Machine-learning estimates for possibly hypothetical materials:

When the F_i defect in strontium hexafluorosilicate (R-3, #148) is calculated with ML-r2SCAN with HSE06 band edges (remark: further charges may be stable), the E(-/0) - E_VBM is 3.41 eV.
We ran ML-r2SCAN+rVV10 with HSE06 band edges on the Vac_Cd defect in Cd2 Sb2 Sr1 (P-3m1, #164) (remark: further charges may be stable) and found that its E(-/0) - E_VBM is 0.00 eV.
We ran ML-PBE0 on the Zr_Sr defect in B2 N4 Sr3 (P212121, #19) (remark: further charges may be stable) and found that its E(-/0) - E_VBM is 3.80 eV.
We ran ML-r2SCAN+rVV10 with HSE06 band edges on the Sn_Bi defect in Bi2 S1 Te2 (R-3m, #166) (remark: further charges may be stable) and found that its E(-/0) - E_VBM is 0.19 eV.
When the O_Te defect in Mo1 O6 Te1 (P-1, #2) is calculated with ML-HSE (remark: further charges may be stable), the E(-/0) - E_VBM is 1.88 eV.
We ran ML-DD-RSH-CAM on the Ba_In defect in Ba1 In1 K1 Li1 Na1 Te3 (P3m1, #156) (remark: further charges may be stable) and found that its E(-/0) - E_VBM is 1.50 eV.
When the C_Sb defect in indium antimonide (F-43m, #216) is calculated with ML-HSE (remark: further charges may be stable), the E(-/0) - E_VBM is 0.02 eV.
We ran ML-r2SCAN with HSE06 band edges on the Dy_Sr defect in Ge7 N16 Si1 Sr4 Zn4 (I-42m, #121) (remark: further charges may be stable; 4f levels left out) and found that its E(-/0) - E_VBM is 3.30 eV.
We ran ML-HSE on the N_Te defect in Al1 Cu1 Te4 Zn2 (I-42m, #121) (remark: further charges may be stable) and found that its E(-/0) - E_VBM is 0.04 eV.
When the Cr_Al defect in Al3 Cu1 P2 Se2 (P-4m2, #115) is calculated with ML-HSE (remark: further charges may be stable), the E(-/0) - E_VBM is 0.98 eV.
When the Vac_P defect in calcium metaphosphate (P-31m, #162) is calculated with ML-r2SCAN with HSE06 band edges (remark: further charges may be stable), the E(-/0) - E_VBM is 2.61 eV.
When the Fe_Sb defect in K1 Sb1 (P21/c, #14) is calculated with ML-HSE (remark: further charges may be stable), the E(-/0) - E_VBM is 0.86 eV.
When the N_O defect in Al1 Cu2 Ga1 O4 (P-3m1, #164) is calculated with ML-DD-RSH-CAM (remark: further charges may be stable), the E(-/0) - E_VBM is 1.55 eV.
When the Ga_Ge defect in As2 Ge1 Se4 (R3m, #160) is calculated with ML-r2SCAN+rVV10 with HSE06 band edges (remark: further charges may be stable), the E(-/0) - E_VBM is 0.10 eV.
When the C_As defect in As2 Ba2 Mg1 (Cmc21, #36) is calculated with ML-HSE (remark: further charges may be stable), the E(-/0) - E_VBM is 0.84 eV.
We ran ML-DD-RSH-CAM on the Vac_O defect in O7 Pb1 Y4 (Pmn21, #31) (remark: further charges may be stable) and found that its E(-/0) - E_VBM is 3.98 eV.